A fitted model's guesses for materials that may not exist (not first-principles results):

Compound & Symmetry & Theory & Energy of formation [eV/atom] \\
\hline
monoclinic intermetallic Zr$_4$Au$_2$In$_3$Ga$_2$ & #10 & ML-r²SCAN & -0.53 \\